# Output of a DFT surrogate for real and hypothetical materials

With ML-DFT-r2SCAN, we obtain for CaMg3Pd4 (space group P4/mmm) a B_0 of 86 GPa.

With ML-r2SCAN+U, we obtain for MnTi3(AsO4)6 (space group No. 146) a formation energy per atom of -1.90 eV/atom.

With ML-DFT-r2SCAN, we obtain for crystalline Zr3AlN4 on amorphous Al2O3 (remark: a learned potential made the glass; this method failed a lab check) an effective work function of 3.95 eV.

Calculations on the amorphous hafnium silicate–Sb3Tl interface with ML-DFT-r2SCAN (remark: a learned potential made the glass; this method failed a lab check) yield an effective work function of 4.31 eV.

With ML-r2SCAN+U and HSE06, we obtain for CuCrSn2O6 (space group No. 15) a static dielectric constant of 11.1.

Calculations on single-layer tungsten diselenide supported on ruthenium(0001) with ML-r2SCAN+rVV10 yield an unrelaxed work of separation W_sep of 1.30 J/m^2.

With ML-DFT-r2SCAN, we obtain for La5Ti6ZnSi2Ge2 (space group No. 12) a predicted bandgap energy of 0.00 eV.

With ML-G0W0 with spin-orbit coupling, we obtain for Cs28K7BaGe8Bi7As16 (space group No. 2) a predicted bandgap energy of 1.52 eV.

Calculations on single-layer molybdenum ditelluride supported on PtTe with ML-r2SCAN+rVV10 yield an unrelaxed work of separation W_sep of 0.35 J/m^2.

With ML-r2SCAN+U, we obtain for cubic Sr2CrSbO6 (remark: without LO-TO splitting) a top zone-centre optical mode of 806 cm-1.

Calculations on Rh with Be in solid solution (550 K) with ML-DFT-r2SCAN yield a free energy change per solute atom on segregation from the bulk to grain boundaries of -0.60 eV.

With ML-DFT-HSE06, we obtain for LuBiO4 (space group No. 14) a predicted bandgap energy of 2.11 eV.

With ML-r2SCAN on a learned potential's paths, we obtain for O migration by the vacancy mechanism in LiAlMo4O8 (space group Pmc21) (charge: -2, path: the easiest) a diffusion energy barrier of 1.20 eV.

Calculations on paired Mo-on-Ni and Ni-on-Mo antisites in nickel(II) molybdate (space group No. 13) (charge: 0) with ML-r2SCAN+U yield a formation energy of a close antisite pair of 3.62 eV.

With ML-r2SCAN+rVV10, we obtain for Al0.4Bi0.33Ba0.27O1.36 glass (remark: a learned potential made the glass) a material density of 5.64 g/cm^3.

Calculations on the (10-12) surface of Ti2AlN (space group P63/mmc) with ML-DFT-r2SCAN yield a WF of 3.56 eV.

Calculations on MgAg on top of aluminum phosphide (110) with ML-DFT-r2SCAN yield an interface energy of 0.77 J/m^2.

Calculations on lanthanum silicon aluminum oxynitride glass (Si/(La+Si+Al) = 0.29, Al/(La+Si+Al) = 0.14, N/(N+O) = 0.08) with ML-DFT-r2SCAN (remark: a learned potential made the glass) yield an E_form of -3.28 eV/atom.

With ML-r2SCAN+rVV10, we obtain for single-layer zirconium nitride chloride supported on iridium ditelluride an unrelaxed work of separation W_sep of 0.22 J/m^2.

Calculations on RbNa2Be4Tl3Hg2Te12 (space group No. 147) with ML-DD-r2SCANH with spin-orbit coupling yield a predicted bandgap energy of 1.05 eV.

Calculations on amorphous As17Si6Se36Te41 with ML-r2SCAN+rVV10 (remark: a learned potential made the glass) yield a Young's modulus of 16.2 GPa.

With ML-HSE06 + spin-orbit coupling, we obtain for In0.8125Al0.1875As/Al0.3125Ga0.6875Sb on In0.625Al0.375As(001) (remark: this method failed a lab check) a band offset CBM(Al0.3125Ga0.6875Sb) − CBM(In0.8125Al0.1875As) of 0.90 eV.

With ML-DFT-r2SCAN, we obtain for a (201)-oriented surface of La4N2Se3 (space group No. 58) (from the bulk band edges) an ionization potential of 4.38 eV.

Calculations on Mo with B in solid solution (400 K) with ML-DFT-r2SCAN yield a free energy change per solute atom on segregation from the bulk to grain boundaries of -2.96 eV.